Predictions of a model fitted to DFT for real and hypothetical materials (not calculations).

LuMoO4 [P2/c]; ML-r2SCAN+rVV10; max. atomic moment: 0.44 Bohr magnetons
YCo3Ge3 [C2/m]; ML-r2SCAN; max. atomic moment: 1.04 Bohr magnetons
FeRhO2(CrO4) [P21/c]; ML-r2SCAN+U+rVV10; max. atomic moment: 3.87 Bohr magnetons
Cs12Fe16SiS32 [P-43m]; ML-r2SCAN+U; max. atomic moment: 3.64 Bohr magnetons